Approximate values: calculated results with some random noise added.

The approximate DFT (r2SCAN) functional places the E_bind ((Si_C-Ti_Si)• formed from Si_C• + Ti_Si×, energy cost of separating the pair) for the titanium-silicon pair (Ti_Si–Si_C) in 4H-SiC at 0.9 eV.
What does approximate hybrid DFT (HSE06) give for the E_bind ((Sc_Hf-Si_Hf)• formed from Sc_Hf× + Si_Hf•, energy cost of separating the pair) of the silicon-scandium pair (Si_Hf–Sc_Hf) in o-HfO₂ (Pca2₁) (remark: the host may rearrange around Sc_Hf–Si_Hf(+1))? about 0.1 eV.
This section concerns the hafnium-carbon pair (Hf_Al–C_O) in α-Al₂O₃ (R3̄c) (remark: C_O–Hf_Al(-3) has rearranged away from the named sites; the host may rearrange around C_O–Hf_Al(-3); some electrons of Hf_Al(-2) may be the host's own), whose E_bind (Fermi level at the conduction band minimum, energy cost of separating the pair) in approximate hybrid DFT (HSE06) is 0.3 eV.
The approximate hybrid DFT (HSE06) result for the E_bind (Fermi level in the middle of the gap, energy cost of separating the pair) of Sn on In's site next to a vacancy of Zn in InGaZnO4 (P2/m, an ordered alloy) (remark: Sn_In–v_Zn can rearrange into a lower defect) is about 0.5 eV.
If approximate hybrid DFT (HSE06) is used for Si on In's site next to Si on In's site in bixbyite In2O3 (Ia-3), the resulting E_bind (Fermi level at the conduction band minimum, energy cost of separating the pair) is 0.60 eV.
Note on Sc on Hf's site next to Ti on Hf's site in HfZrO4 (Pc, an ordered alloy): E_bind (Fermi level in the middle of the gap, energy cost of separating the pair) with approximate hybrid DFT (HSE06) is about 0.00 eV.
Evaluating the E_bind ((Hf_Zr-Sc_Zr)′ formed from Hf_Zr× + Sc_Zr′, energy cost of separating the pair) for the scandium-hafnium pair (Sc_Zr–Hf_Zr) in baddeleyite (ZrO₂) with approximate hybrid DFT (HSE06) gives -0.03 eV.
The approximate DFT (r2SCAN) E_bind ((N_O-Va_Ga)× formed from N_O× + Va_Ga×, energy cost of separating the pair) for the vacancy-nitrogen pair (Va_Ga–N_O) in InGaZnO₄ (P2/m, an ordered alloy) (remark: the host may rearrange around N_O–v_Ga(0); the host may rearrange around v_Ga(0); v_Ga can rearrange into a lower defect) is 3.01 eV.
We report the approximate PBE0 E_bind ((C_O-Va_O)• formed from C_O× + Va_O•, energy cost of separating the pair) for the vacancy-carbon pair (Va_O–C_O) in alpha-Al₂O₃ (R3̄c) as about 1.6 eV.
For the tin-magnesium pair (Sn_C–Mg_C) in cubic diamond (C), the approximate hybrid DFT (HSE06) E_bind ((Mg_C-Sn_C)× formed from Mg_C× + Sn_C×, energy cost of separating the pair) is 5.3 eV.
With the approximate hybrid DFT (HSE06) functional, the E_bind ((N_P-O_P)• formed from N_P× + O_P•, energy cost of separating the pair) for the oxygen-nitrogen pair (O_P–N_P) in GaP works out to about 0.4 eV.
Approximate hybrid DFT (HSE06) puts the E_bind (Fermi level in the middle of the gap, energy cost of separating the pair) for the carbon-beryllium pair (C_As–Be_Ga) in GaAs at about -0.02 eV.
Here the E_bind ((Sr_Hf-Sr_Hf)× formed from Sr_Hf× + Sr_Hf×, energy cost of separating the pair) for the strontium-strontium pair (Sr_Hf–Sr_Hf) in HfZrO₄ (Pc, an ordered alloy) (remark: the host may rearrange around Sr_Hf–Sr_Hf(0)) is given by approximate hybrid DFT (HSE06) as 1.3 eV.
Property: E_bind (Fermi level at the valence band maximum, energy cost of separating the pair); system: Al on Ga's site next to Al on Zn's site in InGaZnO4 (P2/m, an ordered alloy); approximate hybrid DFT (HSE06) value: about 0.28 eV.
